# Predictions of a model fitted to DFT for real and hypothetical materials (not simulated directly)

Cs3BaSr2Cl9 (P-3m1) | ML-r2SCAN+rVV10 shifted to the HSE06 gap | static refractive index n(0) 1.6
GeH2Cl2 (C2/m) | ML-r2SCAN+rVV10 shifted to the HSE06 gap | static refractive index n(0) 1.9
CdAuS2 (P-1) | ML-r2SCAN shifted to the HSE06 gap | static refractive index n(0) 2.9
C7H6AgI2NS (P2_1/c) | ML-r2SCAN+rVV10 shifted to the HSE06 gap | static refractive index n(0) 2.0